Ca$_3$Ag$_4$Ge$_4$Pt$_3$Rh (space group P-4m2, No. 115)
functional: ML-r2SCAN meta-GGA
plasma frequency: 4.26 eV

PtBi/AlGaN$_2$ (0001) Schottky contact
functional: ML-r2SCAN with HSE06 band edges
remark: this method failed a lab check
barrier height Φ$_{Bn}$: 1.63 eV

SnO2 (space group P6322), (10-10) surface
functional: ML-r2SCAN meta-GGA
surface energy: 1.25 J m-2

Y$_2$Ga$_9$Al (space group P4/mmm, No. 123)
functional: ML-r2SCAN, quasi-harmonic to first order
mean linear thermal expansion coefficient at 300 K from r2SCAN: 19.5 ppm/°C

F-43m CdTe(110) on P21/m TiS3(10-1)
functional: ML-r2SCAN+rVV10
remark: this method failed a lab check
separation work: 0.24 J m-2

Ru$_2$Si/Ge (001) Schottky contact
functional: ML-r2SCAN with HSE06 band edges
remark: this method failed a lab check
barrier height Φ$_{Bn}$: 0.62 eV

RaZnAsF (space group P4/nmm, No. 129), $\mathrm{K_{Ra}}$ defect
functional: ML-r2SCAN with HSE06 band edges
remark: further charges may be stable
acceptor level (0/-) above E$_v$: 0.05 eV

amorphous SiO2/HfO2 with an oxide layer of P
functional: ML-r2SCAN meta-GGA
remark: a learned potential made the glass; this method failed a lab check; the HfO2 is largely crystalline
threshold voltage shift: -0.478 V

BaZrV$_2$O$_8$ (space group P1, No. 1)
functional: ML-HSE06 hybrid DFT
predicted band gap E$_g$: 4.47 eV

Y$_2$SiO$_5$ (space group Pnma, No. 62), (210) surface
functional: ML-r2SCAN meta-GGA
surface energy: 1.06 J m-2

P63/m Si3N4(0001) on R-3m NaTlO2(10-14)
functional: ML-r2SCAN+rVV10 with HSE06 band edges
valence band offset of Si$_3$N$_4$ with respect to NaTlO$_2$: 1.29 eV

NdCo3Cu2 (space group P4/mmm), (001) surface
functional: ML-RPBE
surface energy: 1.15 J m-2

Na3CoCl5 (space group I4/mcm)
functional: ML-r2SCAN+U+rVV10
effective mass of a hole (m*$_h$): 3.9 m_0

Ti20Si12C (space group P2/m), C and Ti on each other's sites, charge: 0
functional: ML-r2SCAN meta-GGA
ΔE for site exchange of a nearby atom pair: 7.09 eV

Sr$_2$BaPt$_9$ (space group R-3m, No. 166)
functional: ML-r2SCAN meta-GGA
predicted band gap E$_g$: 0.00 eV

Cu (110)/1L ZrS$_2$ contact
functional: ML-r2SCAN+rVV10 with HSE06 band edges
remark: this method failed a lab check
barrier height Φ$_{Bn}$: 0.35 eV

CuMg$_{31}$O$_{32}$ (space group Pm-3m, No. 221)
functional: ML-r2SCAN meta-GGA
modulus of rigidity (G): 125 GPa

GaAsSb (Sb fraction 0.8125)/AlGaSb (Al fraction 0.6875), coherently strained to (001)-oriented InAs
functional: ML-HSE06 + spin-orbit coupling
remark: this method failed a lab check
valence band offset of GaAs$_{0.1875}$Sb$_{0.8125}$ with respect to Al$_{0.6875}$Ga$_{0.3125}$Sb: 0.24 eV

Cs16ScBi7F48 (space group P1)
functional: ML-r2SCAN meta-GGA
conduction-band effective mass: 5.9 m_0

Sc$_4$GeO$_8$ (space group C2/m, No. 12), (11-2) surface
functional: ML-r2SCAN meta-GGA
IP: 6.60 eV

amorphous silicon zirconium oxynitride (Zr/(Si+Zr) = 0.19, N/(N+O) = 0.12)
functional: ML-r2SCAN+rVV10
remark: a learned potential made the glass
density: 2.85 g/cm³

GeNb$_2$O$_6$ (space group R3, No. 146)
functional: ML-r2SCANh
heat of formation: -2.50 eV/atom

IrTe2 on 3C-SiC(110)
functional: ML-r2SCAN with HSE06 band edges
remark: this method failed a lab check
barrier height Φ$_{Bn}$: 0.52 eV

monoclinic Nb$_2$Se (100)/W (110) [Im-3m] stack, lattice match 2
functional: ML-r2SCAN+rVV10
remark: this method failed a lab check
separation work: 3.11 J m-2

MnOsGe (space group C2/m, No. 12)
functional: ML-r2SCAN meta-GGA
room-temperature resistivity: 71 μΩ cm

B1 AlN, $\mathrm{S_{N}}$ defect
functional: ML-r2SCAN with HSE06 band edges
remark: further charges may be stable
donor level (+/0) above E$_v$: 5.65 eV

Sr(OH)Cl (space group P6$_3$mc, No. 186)
functional: ML-r2SCAN meta-GGA
effective mass of a hole (m*$_h$): 4.8 m_0

amorphous Zn$_{0.08}$Ge$_{0.87}$As$_{0.05}$
functional: ML-r2SCAN+rVV10
remark: a learned potential made the glass
Young's modulus: 75 GPa

Rh$_4$Pd$_2$Ir$_5$ (space group I4/mmm, No. 139)
functional: ML-r2SCAN meta-GGA
modulus of rigidity (G): 160 GPa

SrTiO3/Sr0.5Pb0.5TiO3 on LSAT(001)
functional: an ML model of a dielectric-dependent hybrid + spin-orbit coupling
remark: this method failed a lab check
valence band offset of SrTiO$_3$ with respect to Sr$_{0.5}$Pb$_{0.5}$TiO$_3$: -1.04 eV

amorphous C72Fe28 at 2.660 g/cm³
functional: ML-r2SCAN+rVV10
remark: a learned potential made the glass
ΔE$_{form}$: 0.54 eV/atom

Mo$_3$Ge/GaN (10-10) Schottky contact
functional: ML-r2SCAN meta-GGA
energy per unit interface area: 1.96 J m-2